Predictions of a model fitted to DFT for possibly hypothetical materials (not first-principles results).

compound  space group  case  functional  remark  result
R-3m CuRhO2(10-14) on Cmc21 Al4CO4(010)  -  -  ML-r2SCAN+rVV10 with HSE06 band edges  -  valence offset (film less substrate) 1.4 eV
tetragonal double perovskite WZnSr2O6  -  (110) surface plane, from the bulk band edges  ML-r2SCAN+U+rVV10  -  ionization energy 5.3 eV
a-Ga–Si–Se (17 at.% Ga, 47 at.% Si and 36 at.% Se)  -  -  an ML model of a learned potential  -  density 3.9 g/cm³
a-Al0.7B0.25Ge0.05Ox  -  -  ML-r2SCAN+rVV10  a learned potential made the glass  density 3.0 g/cm³
TiRu in contact with a-ZrO2  -  -  ML-DFT-r2SCAN  a learned potential made the glass; this method failed a lab check  effective work function 3.9 eV
BPSe4  I222  -  ML-r2SCAN and r2SCAN+rVV10  -  static dielectric constant 7
a-Ge–Si–Se–S (5 at.% Ge, 40 at.% Si, 32 at.% Se and 23 at.% S)  -  -  ML-r2SCAN+D3  a learned potential made the glass  formation energy -0.3 eV/atom
amorphous Al14Se72Si14  -  -  ML-r2SCAN+rVV10  a learned potential made the glass  density 3.7 g/cm³